{"formula": "Pa-3 ZnSe2(100) on I-4 Cu2ZnSnS4(100)", "xc": "ML-r²SCAN+rVV10", "remark": "this method failed a lab check", "interfacial work of separation [J m⁻²]": 0.73}
{"formula": "orthorhombic HfTe₅(010) on hexagonal Al₅C₃N(0001)", "xc": "ML-r²SCAN+rVV10", "remark": "this method failed a lab check", "interfacial work of separation [J m⁻²]": 0.32}
{"formula": "Fd-3m LaRu2(111) on Pm-3m RuAl(110), fit 2", "xc": "ML-r²SCAN+rVV10", "remark": "this method failed a lab check", "interfacial work of separation [J m⁻²]": 3.09}
{"formula": "Ia-3 Sc2O3(100) on C2/m Zn2V2O7(021)", "xc": "ML-r²SCAN+rVV10", "remark": "this method failed a lab check", "interfacial work of separation [J m⁻²]": 1.52}
{"formula": "P63/mmc Co(0001) on Pm-3m SrTiO3(110)", "xc": "ML-r²SCAN+rVV10", "remark": "this method failed a lab check", "interfacial work of separation [J m⁻²]": 1.36}
{"formula": "cubic CoSi₂(111) on triclinic Bi₄O₇(100), coincidence cell 2", "xc": "ML-r²SCAN+rVV10", "remark": "this method failed a lab check", "interfacial work of separation [J m⁻²]": 1.80}
{"formula": "tetragonal AlInAs₂(100) [zincblende (110)] on rhombohedral RbTbS₂(101̄4)", "xc": "ML-r²SCAN+rVV10", "remark": "this method failed a lab check", "interfacial work of separation [J m⁻²]": 0.63}
{"formula": "P-3m1 La2O2Se(0001) on F-43m BeSe(100)", "xc": "ML-r²SCAN+rVV10", "remark": "this method failed a lab check", "interfacial work of separation [J m⁻²]": 1.56}
{"formula": "cubic CdSe(110) on tetragonal YB₄(001)", "xc": "ML-r²SCAN+rVV10", "remark": "this method failed a lab check", "interfacial work of separation [J m⁻²]": 1.79}
{"formula": "Pm-3m NiAl(110) on I-42d ZnCN2(110)", "xc": "ML-r²SCAN+rVV10", "remark": "this method failed a lab check", "interfacial work of separation [J m⁻²]": 0.76}
{"formula": "cubic LaN(100) on hexagonal MoSe₂(0001)", "xc": "ML-r²SCAN+rVV10", "remark": "this method failed a lab check", "interfacial work of separation [J m⁻²]": 0.60}
{"formula": "rhombohedral NaHoS₂(101̄4) on cubic ZnTe(110)", "xc": "ML-r²SCAN+rVV10", "remark": "this method failed a lab check", "interfacial work of separation [J m⁻²]": 0.36}